Approximate values from a learned model for materials that may not exist.

Calculations on CdMgIn4Se4S4 in F-43m with ML-r²SCAN yield an optical dielectric constant calculated with r2SCAN of 6.8. Calculations on monoclinic Na8CdIn6TiTe16 in P2/m with ML-r²SCAN yield an optical dielectric constant calculated with r2SCAN of 9. With ML-r2SCAN+U and HSE06, we obtain for monoclinic Na3Co2TaO6 in C2/m an electronic dielectric constant of 3.6. With ML-HSE06, on the structure from r2SCAN+rVV10, we obtain for monoclinic mercury(II) hydroxide nitrate (Hg(NO3)(OH)) in P21/c an optical dielectric constant ε∞ calculated with HSE06 of 3.1. With ML-r²SCAN, we obtain for triclinic LuCoSi6Ge4O11 in P1 an optical dielectric constant calculated with r2SCAN of 5.5. With ML-HSE06, on the structure from r2SCAN, we obtain for rhombohedral GdFe3O6 in R-3 an optical dielectric constant ε∞ calculated with HSE06 of 5.2. Calculations on rhombohedral Sr2BN2Cl in R-3m with ML-r²SCAN yield an optical dielectric constant calculated with r2SCAN of 3.2. With ML-r2SCAN and r2SCAN+rVV10, we obtain for monoclinic PdSe2O8 in P2/c an electronic dielectric constant of 4.1. Calculations on tetragonal LiCaCuGeSe4 in I-4 with ML-HSE yield an electronic dielectric constant of 6.2. Calculations on monoclinic ZrTi2O6 in C2/m with ML-HSE yield an electronic dielectric constant of 4.8. With ML-HSE06, on the structure from r2SCAN+U, we obtain for triclinic Cu5AsPO10 in P-1 an electronic dielectric constant of 3.8. With ML-r2SCAN+U and HSE06, we obtain for Cs2MoOCl5 in Cmcm an electronic dielectric constant of 2.9. With ML-HSE, we obtain for trigonal V9Se8 in P-3 an electronic dielectric constant of 13. With ML-r2SCAN and r2SCAN+rVV10, we obtain for Ca2LaInS5 in Cmc21 an electronic dielectric constant of 5.8. With ML-r²SCAN, we obtain for monoclinic ZrNbO3N in P21 an optical dielectric constant calculated with r2SCAN of 6.8. With ML-HSE06, on the structure from r2SCANh, we obtain for orthorhombic AgAlP2O7 in Pbcm an optical dielectric constant ε∞ calculated with HSE06 of 2.7.